Surrogate-model predictions

ML-r2SCAN+rVV10 gives P63/mmc Ta2AlC(0001) on C2/m Ni3Sn4(100) an ideal work of separation (W_sep) of 4 J/m^2.
ML-r2SCAN+rVV10 predicts that Sb₂Se₃(100) covered by ZrIr₃(100) (remark: this method failed a lab check: work of separation) has an ideal work of separation (W_sep) of 3.15 J/m^2.
ML-r2SCAN+rVV10 gives P4/mmm FePd(001) on C2/m Ga2O3(100) (remark: this method failed a lab check: work of separation) an ideal work of separation (W_sep) of 1.81 J/m^2.
ML-r2SCAN+rVV10 predicts that cubic C(100) covered by Zn₃Mo₂O₉(10-2) has an ideal work of separation (W_sep) of 1 J/m^2.